Estimated by a model fitted to DFT

crystal	space group	system	method	result
ZrO2	P42/nmc	Au migration by the interstitial mechanism, tetragonal, charge +3	surrogate r²SCAN	migration barrier 2.24 eV
alpha-aluminum(III) oxide	-	Mg–Li complex (Mg_Al–Li_Al)	surrogate HSE06	complex binding energy (positive if bound) for Li_Al• + Mg_Al′ ⇌ (Li_Al-Mg_Al)× 0.76 eV